Values estimated by a neural network for possibly hypothetical materials (not simulated directly):

Calculations on Li12Ge3Te8Pb (space group P2/m) with ML-r²SCAN yield an estimated least direct gap of 1.38 eV. Calculations on hexagonal TaS2(0001) grown on cubic LaNi2(100) with ML-r2SCAN+rVV10 yield a contact potential of 2.81 eV. With ML-HSE06, we obtain for KZnAsS2 (space group Cmme) an estimated band gap with spin-orbit coupling of 2.25 eV. Calculations on Sr2Au6C (space group Fm-3m) with ML-r²SCAN yield a sunlight absorbed by an opaque piece of 40.9 %. Calculations on TlV3O8 (thallium vanadium oxide) (space group P2_1/m) (temp. 300 K) with ML-r²SCAN yield a median speed (heat carriers) of 1.65 km/s. Calculations on Mn3GaPt3C (space group P-3m1) with ML-r²SCAN yield a Poisson ratio of 0.341. With ML-r2SCAN+U, we obtain for NiMoP2Se7 (space group C2/m) a vibrational free energy (50 K) of 34.4 meV/atom. Calculations on La2AlSn8 intermetallic (space group P4/mmm) with ML-r²SCAN yield a permittivity at 633 nm (ε2) of 21.8. Calculations on Al2HfSe5 (aluminum hafnium selenide) (space group P6_3mc) with ML-HSE06 yield an estimated least direct gap of 1.63 eV. Calculations on P-3m1 La2O3(0001) on Pnnm FeAs2(101) with ML-r2SCAN+rVV10 yield an interface dipole of -1.37 eV. With ML-r²SCAN, we obtain for Gd2BeTiO6 (gadolinium beryllium titanium oxide) (space group P2_1/c) a minimum lattice thermal conductivity of 1.58 W/(m K). With ML-r²SCAN, we obtain for RbS2IO8 (space group C2/m) a strongest infrared line of 995 cm-1. With ML-r²SCAN, we obtain for La4HgPbO8 (lanthanum mercury lead oxide) (space group P-1) a net moment of 0.000 μB/atom. With ML-r2SCAN + SOC, we obtain for Ca6Ge2AsPN4 (space group R3m) a valence spin splitting of 0.00 meV. Calculations on the (001) surface plane of PbOF (space group P-1) (from the bulk band edges) with ML-HSE06 yield an electron affinity of 3.89 eV. With ML-r²SCAN, we obtain for K2HfF6 (potassium fluorohafnate) (space group Immm) a widest phonon gap of 29 cm-1. Calculations on Mg2Cu3Ru3Au4 intermetallic (space group P4/mmm) with ML-r²SCAN yield a permittivity at 633 nm (ε1) of -9.1. With ML-HSE06, we obtain for Ba8Sr3Gd3Ta3O23 (space group P-1) an estimated least direct gap with spin-orbit coupling of 4.90 eV. Calculations on MnAl2Fe intermetallic (space group P-6m2) with ML-r²SCAN yield a resistivity times mean free path along worst axis of 25.4 ×10⁻¹⁶ Ω m². Calculations on BiCoF5 (bismuth cobalt fluoride) (space group C2/c) with ML-r2SCAN+U+rVV10 yield a largest atomic moment of 2.61 μB. With ML-r²SCAN, we obtain for CaNi2O4 (calcium nickel oxide) (space group Pnma) a magnetisation of 0.276 T. Calculations on Cs3KMg2H8 (space group P-3m1) with ML-r2SCAN + SOC yield a valence spin splitting of 0.00 meV. With ML-r²SCAN, we obtain for Y2MgHfN (yttrium magnesium hafnium nitride) (space group P4/mmm) an interband ε2 (1 eV) of 18.0. Calculations on Y6ScSn2 intermetallic (space group C2/m) with ML-r²SCAN yield a bulk over shear modulus of 1.67.